ML-DFT (r2SCAN) gives RuReB2 [P-6m2, #187] a lowest plasmon of 16.7 eV.